Estimated by a model fitted to DFT

At the ML-r2SCAN+rVV10 level, the hexagonal ZrB2(10-11)/cubic Ir(110) interface shows a W_sep of 5 J/m^2.

At the ML-r2SCAN+rVV10 level, the hexagonal C(0001)/tetragonal AgGaSe2(101) interface (remark: this method failed a lab check: work of separation) shows a W_sep of 0.24 J/m^2.

According to ML-r2SCAN+rVV10, the TaN(10-10) (P-62m)/hexagonal LaGa2(10-11) interface has a W_sep of 2.75 J/m^2.

According to ML-r2SCAN+rVV10, the tetragonal K2HgO2(001)/orthorhombic MoO3(100) interface has a W_sep of 0.49 J/m^2.

At the ML-r2SCAN+rVV10 level, the rhombohedral PtCoO2(0001)/cubic SrCl2(110) interface (remark: this method failed a lab check: work of separation) shows a W_sep of 1.41 J/m^2.

According to ML-r2SCAN+rVV10, the monoclinic Ni3Sn4(100)/cubic YZn(100) interface has a W_sep of 3.36 J/m^2.

At the ML-r2SCAN+rVV10 level, the cubic CoSi(110)/cubic Ag(111) interface shows a W_sep of 2.12 J/m^2.

According to ML-r2SCAN+rVV10, Fm-3m Cs2SnCl6(100) on Pm-3m K3OI(100) has a W_sep of 0.46 J/m^2.

At the ML-r2SCAN+rVV10 level, Pna21 CdP2(100) on C2/c BiO2(100) shows a W_sep of 1.81 J/m^2.

According to ML-r2SCAN+rVV10, the hexagonal AlTi4N3(0001)/HfO2(010) (Pbca) interface (remark: this method failed a lab check: work of separation) has a W_sep of 3.3 J/m^2.

At the ML-r2SCAN+rVV10 level, the cubic La(100)/hexagonal V2GaC(0001) interface shows a W_sep of 3.01 J/m^2.

According to ML-r2SCAN+rVV10, the orthorhombic W2C(111)/cubic Tl2PtCl6(100) interface (remark: this method failed a lab check: work of separation) has a W_sep of 1.28 J/m^2.

According to ML-r2SCAN+rVV10, the cubic YPt3(110)/tetragonal La2O2Te(101) interface (remark: this method failed a lab check: work of separation) has a W_sep of 1.48 J/m^2.

At the ML-r2SCAN+rVV10 level, the cubic Ag(100)/cubic TiW(110) [bcc (110)] interface shows a W_sep of 2.99 J/m^2.

According to ML-r2SCAN+rVV10, P63/mmc Re(0001) on C2/c Cu6Sn5(110) has a W_sep of 3.03 J/m^2.

At the ML-r2SCAN+rVV10 level, the cubic Pd3Sn(110)/tetragonal Nb5Se4(100) interface shows a W_sep of 1.44 J/m^2.

At the ML-r2SCAN+rVV10 level, the cubic Mo3Si(111)/cubic PrH2(111) interface shows a W_sep of 2.96 J/m^2.

According to ML-r2SCAN+rVV10, the cubic VIr3(100)/hexagonal NiSb(10-10) interface has a W_sep of 3.2 J/m^2.

According to ML-r2SCAN+rVV10, the cubic TbTe(100)/cubic TbHg(111) interface has a W_sep of 1.33 J/m^2.

At the ML-r2SCAN+rVV10 level, the hexagonal Zn(0001)/tetragonal CoPt(001) interface shows a W_sep of 3.8 J/m^2.

At the ML-r2SCAN+rVV10 level, the cubic LaSe(100)/orthorhombic SrIn2O4(001) interface (remark: this method failed a lab check: work of separation) shows a W_sep of 1.43 J/m^2.

According to ML-r2SCAN+rVV10, the cubic VIr3(111)/tetragonal CoPt(100) interface has a W_sep of 4.55 J/m^2.

According to ML-r2SCAN+rVV10, the hexagonal Ru(10-11)/trigonal Co2AlSi2(01-11) interface has a W_sep of 4.65 J/m^2.

According to ML-r2SCAN+rVV10, the orthorhombic LaLuO3(100)/cubic BaO(100) interface has a W_sep of 0.85 J/m^2.

According to ML-r2SCAN+rVV10, the cubic LiGa(111)/cubic Nb3Te(111) interface has a W_sep of 2.45 J/m^2.

According to ML-r2SCAN+rVV10, R-3m PtCoO2(0001) on Pm-3m TiRu(111) has a W_sep of 6.2 J/m^2.

At the ML-r2SCAN+rVV10 level, the trigonal La2O3(0001)/tetragonal NbO2(100) interface shows a W_sep of 1.94 J/m^2.

According to ML-r2SCAN+rVV10, P-3m1 Ge2As2Te5(0001) on I41/amd Mg2NF(101) has a W_sep of 0.44 J/m^2.

According to ML-r2SCAN+rVV10, the tetragonal NbPd3(101)/cubic Mo3Si(110) interface has a W_sep of 5.41 J/m^2.

According to ML-r2SCAN+rVV10, P4/mmm CoPt(001) on Pnnm CrB4(001) has a W_sep of 4.64 J/m^2.

According to ML-r2SCAN+rVV10, Fm-3m ThO2(110) on R-3m KYS2(10-14) has a W_sep of 1.24 J/m^2.